Estimates, from a fitted model

ML-estimated highest Raman-active frequency [cm⁻¹]:
Sr$_2$Fe$_{0.68}$Ni$_{0.32}$TeO$_6$, 758
InSb$_{0.53}$As$_{0.47}$, 212
InMoNbO$_7$, 994
Mn$_{0.5}$Fe$_{0.5}$CO$_3$, 1434
Al$_2$Fe, 427
Bi$_5$BrO$_{10}$, 699
Ho2CuO4, 592
GaAs$_{0.32}$Sb$_{0.68}$, 251
AsBaRb, 142
Li$_2$Ir$_{0.5}$Ru$_{0.5}$O$_3$, 684
TmAsSe4, 282
rubidium hexachloroantimonate(V), 341
Yb2IrO6, 744
BCNa, 1144
Cu$_4$KMo$_5$O$_{20}$, 972
INaNi$_2$O$_6$, 698
Zn$_{0.93}$Fe$_{0.07}$S, 333
O$_4$Pb$_2$Ti, 767
Y$_2$Mn$_{0.94}$CoMo$_{0.06}$O$_6$, 643
ClI$_3$LaMg$_2$N, 578
EuCuN2, 591
MnSr(CoO2)4, 690
CsGdF4, 401
Cd$_2$MnO$_6$Te, 676